ML-DFT-r2SCAN predicts that Sc6CO2Tl3 (C2/m, monoclinic) has a transverse acoustic velocity of 2.81 km/s.
ML-DFT-r2SCAN gives Sn2CoNi (P2/m, monoclinic) a transverse acoustic velocity of 2.66 km/s.
ML-DFT-r2SCAN predicts that CaLaSi2Rh2 (I4mm, tetragonal) has a transverse acoustic velocity of 2.86 km/s.
ML-r²SCAN+rVV10 gives RhLa6As2S3 (C2/m, monoclinic) a transverse acoustic velocity of 2.51 km/s.
ML-r²SCAN+U predicts that VCoSbO6 (P4_2nm, tetragonal) has a transverse acoustic velocity of 4.29 km/s.
ML-DFT-r2SCAN predicts that Sn18AlHf36P17 (P-3m1, trigonal) has a transverse acoustic velocity of 2.11 km/s.
ML-DFT-r2SCAN predicts that Y6MgIn5 (Cmmm) has a transverse acoustic velocity of 2.20 km/s.
ML-DFT-r2SCAN gives G-phase Ni16Ti6Ge7 a transverse acoustic velocity of 3.38 km/s.
ML-DFT-r2SCAN predicts that Mo6Hf3C8 (P-31m, trigonal) has a transverse acoustic velocity of 4.19 km/s.
ML-DFT-r2SCAN predicts that Er2TaTi3 (P4/mmm, tetragonal) has a transverse acoustic velocity of 2.11 km/s.
ML-DFT-r2SCAN gives Zn2BeMnMgS4 (Pnma, orthorhombic) a transverse acoustic velocity of 3.08 km/s.
ML-DFT-r2SCAN gives InY2LaO (P4/mmm, tetragonal) a transverse acoustic velocity of 2.61 km/s.
ML-DFT-r2SCAN gives Sn3FeAl3 (P6_3/mmc, hexagonal) a transverse acoustic velocity of 2.29 km/s.
ML-DFT-r2SCAN predicts that Sn2MgSc2 (P4/mbm, tetragonal) has a transverse acoustic velocity of 2.97 km/s.
ML-DFT-r2SCAN gives Fe7Ni6 (R-3m) a transverse acoustic velocity of 3.04 km/s.
ML-DFT-r2SCAN predicts that GdZn3C4O12 (C2, monoclinic) has a transverse acoustic velocity of 2.89 km/s.
ML-DFT-r2SCAN gives Co3Zn3Sr6Se4S2O6 (I4/m, tetragonal) a transverse acoustic velocity of 2.79 km/s.
ML-DFT-r2SCAN gives Cs2BaAu4 (Immm) a transverse acoustic velocity of 1.107 km/s.
ML-DFT-r2SCAN gives AuCu2Fe2ZnF15 (R3, rhombohedral) a transverse acoustic velocity of 2.29 km/s.
ML-r²SCAN+U gives ZnS2O6 (P2_1/c, monoclinic) a transverse acoustic velocity of 2.55 km/s.
ML-DFT-r2SCAN gives Zn3La5 (P4/mmm, tetragonal) a transverse acoustic velocity of 1.93 km/s.
ML-DFT-r2SCAN predicts that Mg2Tm2C3 (C2/m, monoclinic) has a transverse acoustic velocity of 3.17 km/s.
ML-r²SCAN+rVV10 predicts that PtLa4S3 (I4/mmm, tetragonal) has a transverse acoustic velocity of 2.28 km/s.
ML-r²SCAN+rVV10 predicts that La3ScSe2 (P-3m1) has a transverse acoustic velocity of 2.22 km/s.